NaCuIn2Se4 in I-42m
functional: ML-r2SCAN+rVV10
atomic volume: 26.6 A^3/atom

Ca2CuNi3Sb4 in P-4m2, no. 115
functional: ML-r2SCAN
atomic volume: 20.1 A^3/atom

B2Cr14Ge4Mn6U in P4mm, no. 99
functional: ML-r2SCAN
atomic volume: 13.2 A^3/atom

SiSrTl in Imma, no. 74
functional: ML-r2SCAN
atomic volume: 28.0 A^3/atom

Co7MnNa9O32Tl3W6 in Cm, no. 8
functional: ML-r2SCAN+U
atomic volume: 12.6 A^3/atom

Ca6Co(AsN2)2N3 in P21212
functional: ML-r2SCAN
atomic volume: 15.5 A^3/atom

CaGe2P2 in R-3m, no. 166
functional: ML-vdW-DF3-opt2
atomic volume: 20.4 A^3/atom

Rh2Sm in I4/mmm, no. 139
functional: ML-r2SCAN
atomic volume: 18.3 A^3/atom